Machine-learning estimates, not calculations

At the ML-estimated r2SCAN+rVV10 level, the P4/mmm CoPt(101)/P-3m1 BaMg2As2(10-11) interface (remark: this method failed a lab check: work of separation) shows a work of separation W_sep of 1.4 J m⁻².
According to ML-estimated r2SCAN+rVV10, the Pnma SrCO3(001)/P63/mmc ScAl3C3(0001) interface has a work of separation W_sep of 2.2 J m⁻².
At the ML-estimated r2SCAN+rVV10 level, the I-42m Cu2CdGeTe4(001)/P4/nmm LaCuOS(001) interface shows a work of separation W_sep of 0.9 J m⁻².
At the ML-estimated r2SCAN+rVV10 level, the Fm-3m Pt(110)/P63/mmc Re(0001) interface shows a work of separation W_sep of 4.6 J m⁻².
At the ML-estimated r2SCAN+rVV10 level, the Im-3m Cs(110)/P63/mmc Na3P(10-10) interface (remark: this method failed a lab check: work of separation) shows a work of separation W_sep of 0.2 J m⁻².
According to ML-estimated r2SCAN+rVV10, the P63/mmc Ru(0001)/Pnma LaYO3(110) interface (remark: this method failed a lab check: work of separation) has a work of separation W_sep of 1.4 J m⁻².
At the ML-estimated r2SCAN+rVV10 level, Hf(0001) on BaSO4(100) (baryte structure) (remark: this method failed a lab check: a work of adhesion's change between two substrates) shows a work of separation W_sep of 1.1 J m⁻².
According to ML-estimated r2SCAN+rVV10, the R3m NiS(11-20)/P6/mmm La10Si8O3(10-10) interface has a work of separation W_sep of 2 J m⁻².
At the ML-estimated r2SCAN+rVV10 level, the P63/mmc Ru(0001)/Cmm2 V2MoO8(010) interface (remark: this method failed a lab check: work of separation) shows a work of separation W_sep of 2.3 J m⁻².
According to ML-estimated r2SCAN+rVV10, the Pmmn Ag3Sn(100)/R-3m PdCoO2(01-12) interface has a work of separation W_sep of 1.5 J m⁻².
According to ML-estimated r2SCAN+rVV10, Hf(0001) in contact with orthorhombic perovskite-structured SrSnO3(001) (remark: this method failed a lab check: a work of adhesion's change between two substrates) has a work of separation W_sep of 4.7 J m⁻².
At the ML-estimated r2SCAN+rVV10 level, the Fm-3m CdF2(111)/C2/c Ta2O5(110) interface shows a work of separation W_sep of 1 J m⁻².